ordered Mg0.5Zn0.5Te0.5Se0.5 (space group #198); ML-r²SCAN; electronic permittivity: 5.8
InAs(110)/As2Te3(001) interface; ML-r2SCAN+rVV10 with HSE06 band edges; valence offset (film less substrate): -0.1 eV
Na4Y3MoO8 (space group #166); ML-r2SCAN+U (remark: without LO-TO splitting); highest zone-center phonon: 553 cm-1
CaZnOS (space group P63mc), La on Ca's site; an ML model of the study of a defect (r2SCAN, against HSE06's band edges) (remark: further charges may be stable); defect's formation energy in mid-gap, under the growth that favours it: -0.1 eV
Ba2CuAu6Sn (space group #12); ML-r²SCAN; bulk modulus: 68 GPa
Mg2HgO2Cl2 (space group #12); ML-r²SCAN; hole mass: 2.2 m_e
amorphous titanium germanium niobium oxide (Ge/(Ti+Ge+Nb) = 0.19, Nb/(Ti+Ge+Nb) = 0.08); ML-r2SCAN+rVV10 (remark: a learned potential made the glass); formation energy: -3.0 eV/atom
monolayer GaS on Zn(10-10); ML-r2SCAN+rVV10; unrelaxed work of separation: 0.3 J/m²
LiAlTeSe (space group #33), (110) face; ML-r2SCAN+rVV10; ionization potential: 5.9 eV
AuGa2 contact to 6H-SiC(000-1); ML-r²SCAN; interface energy: 1.6 J/m²
PbGa4O8 (space group #12); ML-r2SCAN+U (remark: without LO-TO splitting); highest zone-center phonon: 752 cm-1
Sr26PbO27 (space group #225); ML-r2SCAN0; formation energy: -2.9 eV/atom
Fr2Cs3Br5 (space group C2); ML-r2SCAN+rVV10; hole mass: 5 m_e
NaNbO3/BiLu0.5Sc0.5O3 heterostructure on KTaO3(001); an ML model of a dielectric-dependent hybrid+SOC (remark: this method failed a lab check); hole barrier from the first layer into the second: -0.8 eV
CaCuIrO5 (space group #1), (11-1) face; an ML model of the study of adsorption in HSE06 (starting from r2SCAN's structures); adsorption energy of CO by HSE06: -1.2 eV
amorphous YSiAlON (19.1 at.% Y, 14.7 at.% Si, 6.9 at.% Al, 40.9 at.% O and 18.4 at.% N); an ML model of a learned potential; density: 4.1 g/cm³
AgBiMgCl6 (space group #163), calculated at 300 K; ML-r2SCAN+rVV10; isotopically pure lattice thermal conductivity: 0.8 W/(m K)
In0.1875Al0.0625Ga0.75N/Ga0.9375In0.0625N heterostructure on GaN(0001); ML-HSE06+SOC (remark: this method failed a lab check); electron barrier from the first layer into the second: 0.3 eV
Au(111)/ZnCl2(110); ML-r2SCAN+rVV10 (remark: this method failed a lab check); work of separation: 0.5 J/m²
CuPtB (space group #69); ML-r²SCAN; plasma frequency: 3.5 eV
amorphous Ba51Sc49 oxide; ML-r2SCAN+rVV10 (remark: a learned potential made the glass); formation energy: -3.4 eV/atom
Ag2AuGa (space group #25); ML-r²SCAN; plasma frequency: 7.4 eV
CaWO4(001)–Ta(110) interface; ML-r2SCAN+rVV10 with HSE06 band edges; electron barrier: 1.2 eV
Be11Cd8Si16As37P (space group #1); ML-r²SCAN; static dielectric constant: 13